Surrogate-model predictions

Calculations on cubic LuNiSb(110) grown on tetragonal copper gallium telluride (110) with surrogate r2SCAN+rVV10 yield a work of separation W_sep of 1.81 J m-2.

With surrogate r2SCAN+rVV10, we obtain for hexagonal hafnium diboride (11-20) grown on orthorhombic palladium monogermanide (111) a work of separation W_sep of 3.33 J m-2.

With surrogate r2SCAN+rVV10, we obtain for B2 VTc(110) grown on orthorhombic divanadium carbide (110) a work of separation W_sep of 5.06 J m-2.

Calculations on antifluorite dirhodium phosphide (110) grown on orthorhombic cobalt sulfarsenide (010) with surrogate r2SCAN+rVV10 (remark: this method failed a lab check: work of separation) yield a work of separation W_sep of 1.75 J m-2.

With surrogate r2SCAN+rVV10, we obtain for hexagonal Ti2AlC(0001) grown on monoclinic vanadium pentoxide (001) (remark: this method failed a lab check: work of separation) a work of separation W_sep of 4.85 J m-2.

With surrogate r2SCAN+rVV10, we obtain for Be(0001) on NiGe(111) (MnP structure) (remark: this method has passed no lab check, and failed one on pairs that react) a work of separation W_sep of 2.3 J m-2.

Calculations on rhombohedral Ba3As2O8(01-12) grown on rhombohedral KErS2(10-14) with surrogate r2SCAN+rVV10 yield a work of separation W_sep of 0.63 J m-2.

Calculations on B2 ErMg(100) grown on scheelite-type CaZnF4(001) with surrogate r2SCAN+rVV10 (remark: this method failed a lab check: work of separation) yield a work of separation W_sep of 2.85 J m-2.

Calculations on Pm-3m HoRh(111) on Cmcm HfTe5(010) with surrogate r2SCAN+rVV10 yield a work of separation W_sep of 1.92 J m-2.

With surrogate r2SCAN+rVV10, we obtain for cubic TaIr3(111) grown on hexagonal yttrium diboride (10-11) a work of separation W_sep of 3.95 J m-2.

Calculations on P63/mmc Tc(0001) on P6/mmm VB2(10-11) with surrogate r2SCAN+rVV10 yield a work of separation W_sep of 4.42 J m-2.

Calculations on tetragonal Mn2Au(103) grown on rock-salt potassium hydride (100) with surrogate r2SCAN+rVV10 (remark: this method failed a lab check: work of separation) yield a work of separation W_sep of 0.73 J m-2.